Formula & Symmetry & System & Theory & Remark & Result \\
\hline
Al2Ta3N & #213 & - & ML-r2SCAN meta-GGA & without LO-TO splitting & highest-frequency Γ mode without LO–TO splitting 621 1/cm \\
ZrBaN2 & #129 & K atom occupying a Ba lattice site & ML-r2SCAN with HSE06 band edges & further charges may be stable & (0/−1) defect level above the top of the valence band 0.00 eV \\
BaNbO3(100) (Pm-3m)/LuMg(100) (Pm-3m) junction & - & - & ML-r2SCAN+rVV10 & this method failed a lab check & separation work 2.71 J/m^2 \\
Mg4Ac3SmO10(001) surface & #1 & - & ML-r2SCAN meta-GGA & - & specific surface energy 1.24 J/m^2 \\
Y6AgSe2Tl3 & #12 & - & ML-r2SCAN meta-GGA & - & bulk modulus K 65 GPa \\
CdMgS2 & #31 & Cd interstitial, growth conditions most conducive to defect formation & ML-r2SCAN+rVV10 with HSE06 band edges & further charges may be stable & defect formation energy with E_F halfway between the VBM and CBM 1.41 eV \\
V2C on Si(110), with interfacial Pt & - & - & ML-r2SCAN with HSE06 band edges & this method failed a lab check & n-SBH 0.64 eV \\
TiC(100) (Fm-3m) on top of MgSiAs2(110) (I-42d) & - & - & ML-r2SCAN+rVV10 with HSE06 band edges & this method failed a lab check & n-SBH 0.87 eV \\
AcHfIO6 & #149 & - & ML-r2SCAN meta-GGA & - & conduction-band effective mass 1.01 m_e \\
Be4CaBaSb4O16 & #2 & - & ML-r2SCAN meta-GGA & - & predicted VBM–CBM gap 3.58 eV \\
CrBeO4 & #63 & absolute temperature 300 K & ML-r2SCAN meta-GGA & - & k_L (no isotope scattering) 12.1 W/(m K) \\
Al2Fe3Si3 & #2 & As atom occupying a Si lattice site, growth conditions most conducive to defect formation & ML-r2SCAN with HSE06 band edges & further charges may be stable & defect formation energy with E_F halfway between the VBM and CBM 1.52 eV \\
BaAs2S4 & #200 & - & ML-r2SCAN+rVV10 & - & conduction-band effective mass 1.44 m_e \\
InxGa1−xAs (x = 0.1875)/In0.375Al0.5Ga0.125As0.5Sb0.5 interface, (001) orientation, at the in-plane lattice constant of GaAs & - & - & ML-HSE06 + SOC & this method failed a lab check & conduction band lineup (In0.375Al0.5Ga0.125As0.5Sb0.5 measured from In0.1875Ga0.8125As) 0.35 eV \\
amorphous Hf0.57Nb0.21Si0.12Al0.1O2.055 & - & - & ML-r2SCAN with HSE06's shift & a learned potential made the glass; this method failed a lab check & predicted E_g (Tauc) 4.45 eV \\
LaNbO4(22-1) (C2/c)/Ba2OTe(001) (P4/nmm) junction & - & - & ML-r2SCAN+rVV10 & this method failed a lab check & separation work 0.66 J/m^2 \\
Ga3CuAs2Se2(001) surface & #115 & - & ML-r2SCAN meta-GGA & - & O adsorption energy (r2SCAN) 1.86 eV \\
Al2IrTa(001) surface & #123 & - & ML-r2SCAN meta-GGA & - & specific surface energy 2.20 J/m^2 \\
LaB3O6 & C2/c & Mg on La's site & ML-DD-RSH-CAM & further charges may be stable & (0/−1) defect level above the top of the valence band 2.47 eV \\
amorphous MgHfOxNy (Mg:Hf = 52:48, O:N = 85:15) & - & - & ML-r2SCAN meta-GGA & a learned potential made the glass & static dielectric constant ε_0 16.2 \\
Ge2ON2(110) (Cmc21)/CuBS2(101) (I-42d) heterojunction & - & - & ML-r2SCAN+rVV10 with HSE06 band edges & - & valence band lineup (Ge2ON2 measured from CuBS2) -1.83 eV \\
Co7Ca14Na2GeI8 & #15 & - & ML-r2SCAN+rVV10 & - & bulk modulus K 29.9 GPa \\
Np2MgRb2S6 & #12 & - & ML-HSE06 hybrid DFT & - & predicted VBM–CBM gap 2.66 eV \\
Ca3Al2O6 & I4/mmm & (001) surface, from the bulk band edges & ML-HSE06 hybrid DFT & - & VBM depth below vacuum 5.14 eV \\